Rough figures, taken from calculations and perturbed at random

ZnGaInO4 in #10, F_i–F_O, an ordered alloy by approximate HSE06 -> (+1/+2) defect level above the top of the valence band 0.53 eV
Si in Fd-3m, As migration by the vacancy mechanism, diamond-cubic, on Si's site, paired with a vacancy of Si, charge 0, unpaired electrons: 1 by approximate HSE06 -> energy barrier for three-dimensional migration 1.54 eV
cubic BAs, v_B–v_As by approximate HSE06 (remark: v_As–v_B can rearrange into a lower defect) -> (0/+1) defect level above the top of the valence band -0.03 eV
GaN, Sc_Ga–As_N by approximate HSE06 -> binding energy of the complex for As_N^+1 + Sc_Ga^0 ⇌ (As_N–Sc_Ga)^+1 (isolated defects minus complex) -0.22 eV
polar orthorhombic HfO2, S diffusing interstitially, -2 charge state by approximate r2SCAN -> migration energy (Em) parallel to [0 0 1] 1.47 eV
GaAs, H_i–v_As by approximate HSE06 (remark: v_As–H_i can rearrange into a lower defect; v_As can rearrange into a lower defect) -> binding energy of the complex for neutral defects (isolated defects minus complex) 2.39 eV
β-Ga2O3, Li_i–Li_Ga by approximate HSE06 (remark: the host may rearrange around Li_Ga–Li_i(+2)) -> (+1/+2) defect level above the top of the valence band 0.2 eV
4H-SiC, O_i–H_i by approximate HSE06 -> binding energy of the complex for neutral defects (isolated defects minus complex) 1.21 eV
theta-Al2O3, v_Al–F_O by approximate HSE06 -> (0/+1) defect level above the top of the valence band 0.26 eV
monoclinic ZrO2 in #14, O_i–Hf_Zr by approximate HSE06 -> binding energy of the complex for n-type limit, EF = Ec (isolated defects minus complex) 0.05 eV
Ge, N_Ge–Al_Ge by approximate HSE06 -> binding energy of the complex for Al_Ge^-1 + N_Ge^+1 ⇌ (Al_Ge–N_Ge)^0 (isolated defects minus complex) 0.93 eV
zinc blende SiGe in #216, v_Ge–B_Ge, an ordered alloy by approximate HSE06 (remark: B_Ge–v_Ge(-1) can rearrange into a lower defect; v_Ge(0) can rearrange into a lower defect) -> binding energy of the complex for B_Ge^-1 + v_Ge^0 ⇌ (B_Ge–v_Ge)^-1 (isolated defects minus complex) -0.56 eV
AlN, Zr_Al–Hf_Al by approximate HSE06 -> binding energy of the complex for n-type limit, EF = Ec (isolated defects minus complex) 1.48 eV
ZrHfO4 in #7, La_Hf–C_O, an ordered alloy by approximate HSE06 (remark: the host may rearrange around C_O–La_Hf(+5); C_O–La_Hf(+5) may not be converged) -> (+1/+5) defect level above the top of the valence band 2.79 eV
AlAs, O_As–C_As by approximate HSE06 -> binding energy of the complex for p-type limit, EF = Ev (isolated defects minus complex) 0.37 eV
MgO, H_i–F_O by approximate HSE06 -> binding energy of the complex for F_O^+1 + H_i^-1 ⇌ (F_O–H_i)^0 (isolated defects minus complex) 1.79 eV
rutile TiO2, Zr diffusing interstitially, +4 charge state by approximate r2SCAN (remark: In r2SCAN a form with the displaced host atom further from the guest, or the host further rearranged, lies up to 0.5 eV below the lowest compact form) -> migration energy (Em) parallel to [0 0 1] 0.97 eV
Nb, O diffusing interstitially by approximate r2SCAN -> energy barrier for three-dimensional migration 1.38 eV
ZnO, migration of the Na_Zn–v_Zn pair, -3 charge state by approximate HSE06 (remark: The guest and the vacancy have formal charges of one sign, so they may repel, and be kept together only by the definition) -> energy barrier for migration within the (0 0 1) plane 1.17 eV
C in #227, Sn_C–Be_C by approximate HSE06 -> binding energy of the complex for Be_C^0 + Sn_C^0 ⇌ (Be_C–Sn_C)^0 (isolated defects minus complex) 5.39 eV
antiferrodistortive TiSrO3, v_Sr–Al_Ti by approximate HSE06 (remark: sensitive to the host's soft mode; the perfect host can distort, which the reference lacks; the host may rearrange around Al_Ti–v_Sr(0); the host may rearrange around v_Sr(0)) -> binding energy of the complex for Al_Ti^0 + v_Sr^0 ⇌ (Al_Ti–v_Sr)^0 (isolated defects minus complex) 0.43 eV
cubic In2O3, Zn_In–Si_In by approximate HSE06 -> binding energy of the complex for Si_In^+1 + Zn_In^0 ⇌ (Si_In–Zn_In)^+1 (isolated defects minus complex) 0.94 eV
β-Si3N4, Mg_Si–C_Si by approximate HSE06 -> binding energy of the complex for neutral defects (isolated defects minus complex) 2.68 eV
zircon (ZrSiO4), v_Si–P_Si by approximate HSE06 (remark: the host may rearrange around P_Si–v_Si(+2); P_Si–v_Si(+1) can rearrange into a lower defect; the host may rearrange around P_Si–v_Si(+1); P_Si–v_Si can rearrange into a lower defect; a lower state of P_Si–v_Si(+2) may be missing) -> (+1/+2) defect level above the top of the valence band 0.91 eV
CaF2 in Fm-3m, vacancy of Ca next to interstitial F by approximate HSE06 (remark: v_Ca–F_i(-3) may not be converged) -> binding energy of the complex for n-type limit, EF = Ec (isolated defects minus complex) -0.74 eV